Estimates, from a fitted model

# ML-estimated highest phonon frequency [cm⁻¹]; ML-estimated mean atomic volume [Å³ per atom]; ML-estimated polycrystalline bulk modulus [GPa]; ML-estimated melting point [K]
Cs2 In12 Se19 = 250 29.9 25.7 1200
NbSb = 230 20.7 132 1900
Ca1 S7 Te2 = 430 25.8 18.9 700
P1 Tm1 = 240 21.8 99 2900
H8CuC2Cl2O2N4 = 3700 10.63 20.1 510
As1 Ba1 P1 Zn2 = 280 22.4 57 1500
Na0.9Li0.1TiSi2O6 = 1100 10.94 115 1600
Zn2.65Ti0.35O4 = 690 11.28 155 1600
Fe4 Na14 O13 = 650 14.00 60 1200
Cs1 I1 O6 Sr2 = 730 16.46 79 1700
Ca1 F4 Mg1 = 500 12.44 79 1300
trigonal C2 Eu2 Pt1 (P-3m1) = 960 19.61 77 1700
hexagonal As2 Ca1 Ge2 (P6_3/mmc) = 250 22.5 58 1200
O9 Sr3 Ta2 Zn1 = 840 12.89 150 2100
K2 N2 Pt1 = 1000 20.3 38.2 950
B1 Mo1 O9 Pr3 = 1300 13.22 98 1700
tetragonal Ag1 O3 (I4/mcm) = 940 13.23 32.2 540
Pd1 S3 Sr2 = 340 23.6 60 1600
H6 Sn1 Sr1 = 1700 12.52 24.4 600
rhombohedral Fe1.91As0.0496V0.0043O3 (R-3c) = 660 10.15 204 1700
CsAuSr3 = 120 50.4 13.4 930
F4 Ga1 Na1 = 610 12.54 51 960
Mn3 O16 Pb5 = 680 11.88 156 1400
CuAl0.97Cr0.03O2 = 790 10.25 191 1900